Predictions of a model fitted to DFT (not first-principles results):

a-Y–Si–La–O (14.1 at.% Y, 14.1 at.% Si, 8.9 at.% La and 62.8 at.% O)
functional: ML-r²SCAN+rVV10
remark: a learned potential made the glass
mass density (ρ): 4.63 g/cm³

AlGa₂Pd₆ (space group P-3m1)
functional: ML-r2SCAN
formation energy from the elements: -0.67 eV per atom

MgZr2N3 (space group Immm), (123) surface
functional: ML-r2SCAN
surface energy: 1.47 J/m^2

vanadium aluminum carbide (0001)/zinc gallate (110) interface, coincidence cell 2
functional: ML-r²SCAN+rVV10 with HSE06 band edges
remark: this method failed a lab check
n-SBH: 0.58 eV

I-42d AgInSe2(103) on P63mc GaN(10-10)
functional: ML-r²SCAN+rVV10 with HSE06 band edges
valence-band edge of AgInSe₂ above that of GaN: 1.13 eV

Y2In(AsO4)3 (space group Imma), (010) surface
functional: ML-r2SCAN
valence band maximum below the vacuum level: 7.66 eV

Pt₅RbGe₂ (space group Immm)
functional: ML-r2SCAN
predicted E_gap: 0.00 eV

Au₉Ga₇Zn₁₄Mg₂Sr₆ (space group P2/m)
functional: ML-r2SCAN
bulk modulus: 71 GPa